We used a machine-learned model to estimate what the named method would give for every value below; these are not calculations or measurements. Some random noise has been added.

With the surrogate r2SCAN+rVV10 functional, the work of separation (relaxed separated slabs minus the joined interface, per unit area, with the impurity on its preferred side) for the Mo(110)/anti-anatase-type Mo2N(001) stack with 1.0e15 C atoms per square centimetre between the layers (remark: this method has passed no lab check, and failed one on pairs that react) works out to 3.1 J/m².
For the binding energy of the added interstitial for the defect in Si made by adding the vanadium interstitial to a monovacancy with four N substituted in its first shell (remark: all defects neutral), the surrogate HSE06 value is about 0.2 eV.
The surrogate r2SCAN+rVV10 prediction for the relaxed adhesion energy (work per area to split the interface, minimized over which surface keeps the impurity) of the Mo(110)/TaN-ended ε-Fe2N-type Ta2N(11-21) boundary decorated with 11.8 Ti atoms per square nanometre (remark: this method has passed no lab check, and failed one on pairs that react) is 4.7 J/m2.
For a single As atom replacing Si at the interface of Si(111) with an overlayer of NiGe (remark: an idealized interface), the dopant segregation energy expected from surrogate r2SCAN is -0.74 eV.
The surrogate HSE06 value of the pair binding energy (neutral charge states, negative if unbound) for the S_i defect as a nearest neighbour of Au substituting for Zr in ZrSiO4 (I41/amd) is 3.3 eV.
With the surrogate r2SCAN functional, the dopant segregation energy (best interface site relative to the semiconductor interior, negative if the interface is preferred) for a single Fe interstitial at the interface between Nb3Sn and Si(001) (remark: an idealized interface) works out to -2.62 eV.
For an interface holding B at a coverage of 1.13 ML between Sc(0001) and bixbyite-type In2O3(110) (remark: this method failed a lab check: a work of adhesion's change between two substrates), the interfacial work of separation at the surrogate r2SCAN+rVV10 level of theory is 4.5 J/m².
This section concerns a film of Ni(001) on O-ended delafossite-type PtCoO2(0001) with F at 0.81 monolayer coverage at the interface (remark: this method has passed no lab check, and failed one on pairs that react), whose separation energy per unit area (after relaxation, impurity kept on the side that minimizes the energy) in surrogate r2SCAN+rVV10 is 0.6 J/m2.
Within surrogate HSE06, the defect-pair binding energy for germanium with Cr substituting for Ge sitting right next to a single Se atom replacing Ge (remark: all defects neutral) comes to 2.1 eV.
Turning to W at an interstitial site at the plane of contact between WGe2 and Si(001) (remark: an idealized interface), the surrogate r2SCAN interfacial dopant segregation energy amounts to -2.7 eV.
Density functional theory with surrogate HSE06 puts the neutral-interstitial binding energy for the complex formed when one C atom in an interstitial position joins the dopant-decorated vacancy Al2V in Si (Fd-3m) at about 5.33 eV.
Modelling rutile-type IrO2(101) coated with Cu(111), with Cl impurities at 8.2e14 cm⁻² at the boundary (remark: not checked against measurements) with surrogate r2SCAN, one finds that the work of separation (relaxed separated slabs minus the joined interface, per unit area, with the impurity on its preferred side) is 0.27 J/m2.
